Estimated by a model fitted to DFT

## alpha-Ge, Te–In complex (Te(Ge)–In(Ge))
ML-predicted HSE06 hybrid DFT results
binding energy (positive if they attract) (Fermi level at the valence band's top): 0.89 eV

## Si-I, F–Ca complex (Fᵢ–Ca(Si))
surrogate HSE06 hybrid DFT results
binding energy (positive if they attract) (between neutral defects): 2.07 eV